Surrogate-model predictions

## cubic BaNbO<sub>3</sub>(110)/Chevrel-phase Mo<sub>3</sub>Te<sub>4</sub>(11-20) interface
ML-r2SCAN+rVV10 results
W<sub>sep</sub>: 0.93 J m⁻²

## hexagonal Co(10-11)/hexagonal TaSi<sub>2</sub>(10-10) interface
ML-r2SCAN+rVV10 results
W<sub>sep</sub>: 4.14 J m⁻²

## P6/mmm YGa2(10-11) on P-43m Cu3TaSe4(110)
ML-r2SCAN+rVV10 results
remark: this method failed a lab check: work of separation
W<sub>sep</sub>: 1.14 J m⁻²

## P41212 TeO2(110) on C2/c YNbO4(22-1)
ML-r2SCAN+rVV10 results
W<sub>sep</sub>: 1.06 J m⁻²

## P-6m2 WC(10-11) on P42/mnm Ti2N(210)
ML-r2SCAN+rVV10 results
W<sub>sep</sub>: 4.57 J m⁻²

## bcc K(111)/rhombohedral HgIn(01-12) interface
ML-r2SCAN+rVV10 results
W<sub>sep</sub>: 0.94 J m⁻²

## cubic YPt<sub>3</sub>(110)/hexagonal MoSe<sub>2</sub>(0001) interface
ML-r2SCAN+rVV10 results
remark: this method failed a lab check: work of separation
W<sub>sep</sub>: 1.58 J m⁻²

## hexagonal Ru<sub>2</sub>B<sub>3</sub>(10-10)/hexagonal TaS<sub>2</sub>(0001) interface
ML-r2SCAN+rVV10 results
W<sub>sep</sub>: 1.93 J m⁻²